| crystal | space group | method | surface formation energy [J/m2] |
|---|---|---|---|
| Nb3SrS6(11-21) surface | P6_3/mcm | ML-r2SCAN | 0.78 |